Learned estimates of DFT results.

## orthorhombic Rh2Sn3TiZr2 (space group No. 38)
ML-DFT (r2SCAN) results
unscreened plasma frequency: 2.52 eV

## MnRh3Sb4 (space group P21/m)
ML-r²SCAN+rVV10 results
unscreened plasma frequency: 3.18 eV

## tetragonal AlIn2Mg (space group No. 123)
ML-DFT (r2SCAN) results
unscreened plasma frequency: 9.31 eV

## tetragonal AcCo2IrP (space group No. 123)
ML-DFT (r2SCAN) results
unscreened plasma frequency: 2.87 eV